crystal, method, remark, work of separation [J/m²]
cubic Nb (110)/RhAl3Si2 (001) (Pbcn), ML-r²SCAN+rVV10, this method failed a lab check, 3.74